Machine-learning estimates, not calculations

With ML-predicted r²SCAN+rVV10, we obtain for Pm-3m LaPd3(111) on Fm-3m YSb(100) a work of separation W_sep of 1.61 J/m2.
Calculations on Pbcn AlTaO4(010) on I4_1/amd SrCu2O2(100) with ML-predicted r²SCAN+rVV10 yield a work of separation W_sep of 1.23 J/m2.
With ML-predicted r²SCAN+rVV10, we obtain for Fm-3m Au(110) on I4mm Pb2ZrTiO6(110) [perovskite (100)] (remark: this method failed a lab check: work of separation) a work of separation W_sep of 0.96 J/m2.
Calculations on Pmmn RuB2(100) on Cmc2_1 ZrGeTe4(010) with ML-predicted r²SCAN+rVV10 (remark: this method failed a lab check: work of separation) yield a work of separation W_sep of 0.98 J/m2.
With ML-predicted r²SCAN+rVV10, we obtain for Fm-3m CaF2(110) on I4_1/a CaZnF4(001) a work of separation W_sep of 0.65 J/m2.
With ML-predicted r²SCAN+rVV10, we obtain for Pmmn TaNi3(001) on Pnma Ni3B(001) a work of separation W_sep of 4.88 J/m2.
With ML-predicted r²SCAN+rVV10, we obtain for P3121 BaZnO2(01-12) on F-43m GaSb(100) a work of separation W_sep of 1.21 J/m2.
With ML-predicted r²SCAN+rVV10, we obtain for Pm-3m NbO(100) on F-43m InP(110) (remark: this method failed a lab check: work of separation) a work of separation W_sep of 2.54 J/m2.
With ML-predicted r²SCAN+rVV10, we obtain for Fd-3m PrMg2(111) on Pm-3n Mo3Ge(111) a work of separation W_sep of 3.17 J/m2.
With ML-predicted r²SCAN+rVV10, we obtain for Fm-3m Co2MnAl(111) on Fd-3m Si(111) (remark: this method failed a lab check: work of separation) a work of separation W_sep of 4.75 J/m2.
With ML-predicted r²SCAN+rVV10, we obtain for Fddd TiSi2(010) on F-43m CuCl(111)A (remark: this method failed a lab check: work of separation) a work of separation W_sep of 0.85 J/m2.
With ML-predicted r²SCAN+rVV10, we obtain for Fd-3m Ge(111) on P4/nmm PrOI(001) a work of separation W_sep of 0.26 J/m2.
With ML-predicted r²SCAN+rVV10, we obtain for a Be(0001) coating on YSi(010) (remark: this method has passed no lab check, and failed one on pairs that react) a work of separation W_sep of 2.22 J/m2.
Calculations on P2/c InNbO4(010) on Fdd2 PtF4(010) with ML-predicted r²SCAN+rVV10 yield a work of separation W_sep of 1.18 J/m2.
With ML-predicted r²SCAN+rVV10, we obtain for F-43m InAs(100) on Fm-3m MnO(100) a work of separation W_sep of 0.93 J/m2.
Calculations on Fd-3m Si(110) on P4/nmm BiOF(001) with ML-predicted r²SCAN+rVV10 yield a work of separation W_sep of 1.04 J/m2.
With ML-predicted r²SCAN+rVV10, we obtain for P2_13 RuGe(100) on Pm-3m Ca3PN(100) a work of separation W_sep of 2.13 J/m2.
Calculations on Pnma GdScO3(100) on Pmc2_1 AlGaN2(100) [wurtzite (11-20)] with ML-predicted r²SCAN+rVV10 yield a work of separation W_sep of 2.35 J/m2.
Calculations on Pm-3m MgAu(100) on P4/nmm WO3(001) with ML-predicted r²SCAN+rVV10 (remark: this method failed a lab check: work of separation) yield a work of separation W_sep of 1.63 J/m2.
Calculations on I4/mmm Gd2BiO2(101) on Pnma Ca2Si(001) with ML-predicted r²SCAN+rVV10 (remark: this method failed a lab check: work of separation) yield a work of separation W_sep of 1.16 J/m2.
Calculations on Pa-3 MgSe2(100) on P4_2/mnm ZnF2(110) with ML-predicted r²SCAN+rVV10 yield a work of separation W_sep of 1 J/m2.
Calculations on Pnma NiGe(011) on P6_3/mmc Pt2B(0001) with ML-predicted r²SCAN+rVV10 yield a work of separation W_sep of 2.94 J/m2.
With ML-predicted r²SCAN+rVV10, we obtain for Pnma Ni3B(001) on Pnma SrIn2O4(101) (remark: this method failed a lab check: work of separation) a work of separation W_sep of 1.77 J/m2.
With ML-predicted r²SCAN+rVV10, we obtain for I4/mcm CoSn2(100) on I4/mmm Sr2ZnN2(110) (remark: this method failed a lab check: work of separation) a work of separation W_sep of 1.06 J/m2.
Calculations on Pmc21 AlInN2(010) [wurtzite (10-10)] on Fddd BaAu2P4(001) with ML-predicted r²SCAN+rVV10 yield a work of separation W_sep of 1.71 J/m2.
Calculations on Fm-3m HoTe(100) on Fm-3m Pb(111) with ML-predicted r²SCAN+rVV10 yield a work of separation W_sep of 0.82 J/m2.
With ML-predicted r²SCAN+rVV10, we obtain for Im-3m Mo(110) on P-4m2 InGaAs2(112) [zincblende (110)] (remark: this method failed a lab check: work of separation) a work of separation W_sep of 2.45 J/m2.
With ML-predicted r²SCAN+rVV10, we obtain for C2/m TaAs2(20-1) on I4/m Nb21S8(100) a work of separation W_sep of 2.77 J/m2.
Calculations on I4_1md TaAs(101) on I4/mcm Zr2Ni(101) with ML-predicted r²SCAN+rVV10 yield a work of separation W_sep of 3.31 J/m2.
Calculations on Fm-3m Au(111) on Im-3m Ra(110) with ML-predicted r²SCAN+rVV10 yield a work of separation W_sep of 2.06 J/m2.
Calculations on Fd-3m YRh2(111) on P-3m1 CaMg2Sb2(0001) with ML-predicted r²SCAN+rVV10 (remark: this method failed a lab check: work of separation) yield a work of separation W_sep of 2.18 J/m2.
Calculations on Cmcm ZrTe5(010) on P63/mmc Tc(0001) with ML-predicted r²SCAN+rVV10 yield a work of separation W_sep of 1.47 J/m2.